Estimates, from a fitted model

# ML-estimated thermal conductivity [W/(cm K)]; ML-estimated CTE [×10⁻⁶ K⁻¹]; ML-estimated formation enthalpy [eV per atom]
W<sub>4</sub>Eu<sub>2</sub>O<sub>15</sub> = 0.031 6.4 -2.6
P-3m1 YbBi2Zn2 = 0.019 15 -0.41
Nd₆FeSb₂ = 0.019 14 -0.65
CaBa<sub>0.9</sub>Co<sub>0.1</sub>PO<sub>4</sub>F = 0.020 13 -3.4
rhombohedral AgNbS<sub>2</sub> (#160) = 0.050 12 -0.9
Zn<sub>0.85</sub>Ba<sub>0.15</sub>Zr<sub>2</sub>O<sub>5</sub> = 0.027 8 -3.3
Fd-3m Si0.76Ge0.24 = 0.63 3.4 -0.06
CoSe<sub>2</sub>S<sub>5</sub> = 0.028 23 -0.16
ordered Mg<sub>2</sub>Si<sub>0.25</sub>Sn<sub>0.75</sub> = 0.038 15 -0.26
Ga<sub>2</sub>FeTe<sub>4</sub> = 0.025 10 -0.38
FeTmP = 0.039 11 -1.1
BiAg<sub>9</sub>Te<sub>6</sub> = 0.0023 21 -0.14
PrFeBr<sub>6</sub> = 0.008 22 -1.4
In<sub>0.96</sub>Al<sub>0.04</sub>N = 0.41 4.2 -0.14
Zr<sub>0.93</sub>Ti<sub>0.07</sub>CoSb = 0.13 8 -0.78
Ag<sub>6</sub>Ga<sub>3</sub>PS<sub>10</sub> = 0.0035 10 -0.49